Surrogate-model predictions

* beta-gallium sesquioxide in C2/m, No. 12, (Hf_Ga + Hf_Ga) complex: estimated HSE binding energy for Fermi energy at mid-gap (energy cost of separating the pair) -0.32 eV
* sinoite (disilicon dinitride oxide), complex formed by vanadium in an interstitial position and B at the Si position: ML-HSE binding energy for neutral pair from neutral constituents (energy cost of separating the pair) 4.78 eV
* zincblende boron monoarsenide in F-43m, No. 216, Cr interstitial migration, doubly positive: surrogate r²SCAN migration barrier 2.06 eV
* α-quartz silicon(IV) oxide in P3_221, No. 154, (Sc_Si + Be_Si) complex: ML-predicted HSE binding energy for Be_Si[−] + Sc_Si[−] ⇌ (Be_Si-Sc_Si)[2−] (energy cost of separating the pair) -0.03 eV
* monoclinic zirconium(IV) oxide, (Sr_Zr + Si_O) complex: ML-HSE binding energy for Si_O[2+] + Sr_Zr[2−] ⇌ (Si_O-Sr_Zr)[0] (energy cost of separating the pair) 1.61 eV
* 4H-carborundum, (Sc_Si + Pt_Si) complex: estimated HSE binding energy for Pt_Si[2−] + Sc_Si[−] ⇌ (Pt_Si-Sc_Si)[3−] (energy cost of separating the pair) -0.67 eV
* hexagonal boron nitride in P6_3/mmc, No. 194, migration of the I_N–Vac_N pair, triply positive: estimated r²SCAN migration barrier 5.32 eV
* fluorite-type calcium difluoride in Fm-3m, No. 225, migration of the N_F–Vac_F pair, singly negative: estimated r²SCAN migration barrier 1.51 eV
* cubic Sc2O3 in Ia-3, As on Sc's site next to interstitial Mn: ML-predicted HSE binding energy for Fermi energy at the conduction band edge (energy cost of separating the pair) 1.2 eV
* 2H-moly disulfide in P6_3/mmc, No. 194, (Zr_Mo + Hf_Mo) complex: ML-HSE binding energy for Hf_Mo[0] + Zr_Mo[2−] ⇌ (Hf_Mo-Zr_Mo)[2−] (energy cost of separating the pair) 0.11 eV
* sphalerite (zinc monosulfide), (Mn_i + Ca_Zn) complex: ML-estimated HSE binding energy for Ca_Zn[0] + Mn_i[+] ⇌ (Ca_Zn-Mn_i)[+] (energy cost of separating the pair) 0.22 eV
* cubic gallium monoarsenide, (Mn_i + Vac_As) complex: ML-HSE (remark: shallow levels aren't counted) (0/+) donor level above the valence band 0.58 eV
* hexagonal lanthanum sesquioxide, (Sn_La + P_O) complex: ML-HSE (remark: shallow levels aren't counted) (4+/6+) transition level below the conduction band 3.39 eV
* ZnTe in F-43m, Hf on Zn's site next to S on Te's site: ML-estimated HSE (remark: shallow levels aren't counted) (0/2+) transition level above the valence band 1.33 eV
* monoclinic hafnium(IV) oxide in P2_1/c, No. 14, (Te_O + Ca_Hf) complex: ML-HSE (remark: shallow levels aren't counted) (0/2+) transition level above the valence band 1.86 eV
* cassiterite (tin(IV) oxide), (W_Sn + Nb_Sn) complex: ML-HSE (remark: shallow levels aren't counted) (2+/3+) triple donor level above the valence band 1.96 eV
* B4 zinc monoxide, (S_O + Mo_Zn) complex: surrogate HSE (remark: shallow levels aren't counted) (0/+) donor level above the valence band 2.49 eV
* monoclinic indium gallium zinc oxide in P2/m, No. 10, (Ga_Zn + Be_Zn) complex, an ordered alloy: estimated HSE binding energy for Fermi energy at the valence band edge (energy cost of separating the pair) -0.24 eV
* diamond cubic Si in Fd-3m, Ag on Si's site next to Ag on Si's site: ML-estimated HSE binding energy for Ag_Si[−] + Ag_Si[0] ⇌ (Ag_Si-Ag_Si)[−] (energy cost of separating the pair) 1.82 eV
* diamond (carbon), complex formed by substitutional vanadium and substitutional P: ML-HSE binding energy for Fermi energy at mid-gap (energy cost of separating the pair) -0.56 eV
* germanium-I, (Vac_Ge + Cl_Ge) complex: estimated HSE (remark: shallow levels aren't counted) (0/+) donor level above the valence band 0.13 eV
* 2H-aluminium nitride, (Li_i + Cd_Al) complex: surrogate HSE binding energy for Fermi energy at the valence band edge (energy cost of separating the pair) 0.08 eV
* tetragonal hafnium(IV) silicate in I4_1/amd, No. 141, (Zr_Hf + P_Si) complex: estimated HSE binding energy for Fermi energy at the valence band edge (energy cost of separating the pair) 0.04 eV
* zincblende zinc monoselenide in F-43m, No. 216, migration of the Re_Zn–Vac_Zn pair, singly negative: ML-estimated r²SCAN migration barrier 1.94 eV
* anatase titanium(IV) oxide in I4_1/amd, No. 141, (Re_Ti + Hf_Ti) complex: surrogate HSE binding energy for Fermi level at the host's own trapped hole's level (energy cost of separating the pair) 0.01 eV
* wurtzite gallium mononitride, (W_Ga + Sc_Ga) complex: ML-estimated HSE binding energy for neutral pair from neutral constituents (energy cost of separating the pair) 0.19 eV
* alpha-quartz germanium(IV) oxide in P3_121, No. 152, (P_O + N_O) complex: ML-predicted HSE binding energy for Fermi energy at mid-gap (energy cost of separating the pair) 2.1 eV
* zincblende cadmium(II) telluride in F-43m, No. 216, Si interstitial migration, doubly positive: ML-estimated r²SCAN migration barrier 0.81 eV
* theta-aluminum(III) oxide, (Mn_i + Hf_Al) complex: ML-predicted HSE (remark: shallow levels aren't counted) (3+/4+) transition level above the valence band 0.66 eV
* beta-Si3N4 in P63/m, Sb on Si's site next to a vacancy of Si: estimated HSE binding energy for Fermi energy at the valence band edge (energy cost of separating the pair) 1.01 eV
* monoclinic ordered Hf0.5Zr0.5O2 in Pc, No. 7, (Zn_Zr + C_O) complex, an ordered alloy: ML-HSE binding energy for C_O[2+] + Zn_Zr[2−] ⇌ (C_O-Zn_Zr)[0] (energy cost of separating the pair) 2.26 eV
* rhombohedral lanthanum aluminium oxide in R-3c, No. 167, Pd interstitial migration, net charge 0: ML-r²SCAN migration barrier 1.06 eV